# Properties predicted by machine learning for materials that may not exist (not simulated directly)

When SrZnS2 (Pmn21) is calculated with ML-r²SCAN, the electronic permittivity by r2SCAN is 5.06.
We ran ML-r²SCAN+rVV10 on a (01-12)-oriented surface of KH3F4 (R-3c) and found that its ionization energy is 9.04 eV.
We ran ML-r²SCAN on HfRh3Zn2 (P-3m1) and found that its bulk modulus is 198 GPa.
We ran ML-r²SCAN on a-FeNbSiB (atomic ratio Fe:Nb:Si:B = 64:14:5:17) (remark: a learned potential made the glass) and found that its density is 7.44 g/cm³.
We ran ML-r²SCAN on PtSnO4 (Cmmm) and found that its estimated band gap is 0.47 eV.
We ran ML-HSE06 with spin–orbit coupling on InP/In0.75Al0.25As0.375P0.625 on Si0.0625Ge0.9375(001) (remark: this method failed a lab check) and found that its electron barrier from the first layer into the second is 0.19 eV.
We ran ML-r²SCAN on a (001)-oriented surface of Ca4La6TiIn39Al10 (Pmmm) and found that its surface energy is 0.66 J/m².
We ran ML-r²SCAN+U on Bi2CdTiO6 (R3) (remark: without LO-TO splitting) and found that its highest zone-center phonon is 687 cm⁻¹.
When c-BN(001) contacted by ScNiGa2 is calculated with ML-r²SCAN with HSE06 band edges (remark: this method failed a lab check), the electron barrier is 3.13 eV.
We ran ML-r²SCAN+rVV10 on Ba2IrSnN (P4/mmm) and found that its shear modulus is 31.2 GPa.
When rock-salt PaN(110) covered by hcp Tl(0001) is calculated with ML-r²SCAN+rVV10 (remark: this method failed a lab check), the work of separation is 1.47 J/m².
When CsHo2Te3 (P-3m1) is calculated with ML-r²SCAN, the phonon-limited resistivity at 300 K is 65 μΩ cm.